# Properties predicted by machine learning for possibly hypothetical materials (not simulated directly)

We ran ML-DFT-r2SCAN on Rh in dilute solid solution in cubic manganese [No. 217] and found that its heat of solution from its element is -1.1 eV.

We ran ML-DFT-r2SCAN on tetragonal Mn2Au6Al [No. 136] and found that its shear modulus is 29 GPa.